Tl2AuPSe4 (I-4, #82) was studied in ML-r²SCAN+rVV10 shifted to the HSE06 gap, where its predicted E_onset − Eg equals 0.31 eV.

Within ML-r²SCAN+rVV10 shifted to the HSE06 gap, C11H12F3AsO2 (P21) is found to have a predicted E_onset − Eg of 0.04 eV.